Surrogate-model predictions

| compound | functional | work of separation [J/m²] |
|---|---|---|
| Pnma PtGe(001) on Fm-3m ErSb(100) | estimated r2SCAN+rVV10 | 1.4 |
| cubic LiI(110)/cubic SrCl2(110) stack | estimated r2SCAN+rVV10 | 0.35 |
| cubic RuAl(110)/cubic YbPd(110) stack | estimated r2SCAN+rVV10 | 2.92 |
| P63mc MgTe(10-10) on I41/a SrWO4(112) | estimated r2SCAN+rVV10 | 0.85 |